Neural-network predictions for real and hypothetical materials (not first-principles results):

crystal	theory	remark	work of separation W_sep [J m-2]
Ca (111)/In2O3 (110) (bixbyite type) stack	ML-r2SCAN+rVV10	this method failed a lab check	2.87
Pd (111)/FeSi-structured CoSi (110) stack	ML-r2SCAN+rVV10	this method failed a lab check	3.85
Ba(110) on AlF3(11−20) (rhombohedral trifluoride structure)	ML-r2SCAN+rVV10	this method failed a lab check	0.98
Sb (0001)/scheelite-structured BaWO4 (001) stack	ML-r2SCAN+rVV10	this method failed a lab check	0.27